Compound & Symmetry & Case & Theory & Remark & Transition level ε(0/1−) measured from the VBM [eV] \\
\hline
Mg3Se2Te & #9 & Ni incorporated on the Mg sublattice & ML-r2SCAN+rVV10 with HSE06 band edges & further charges may be stable & 2.3 \\